amorphous Al14.5Hf12.8Ta7.3O65.5 | ML-DFT-r2SCAN (remark: a learned potential made the glass) | static dielectric constant ε_0: 14.6
ZnO/InN on In0.25Ga0.75N(0001) | ML-HSE06 with spin–orbit coupling (remark: this method failed a lab check) | electron barrier from ZnO into InN: -0.93 eV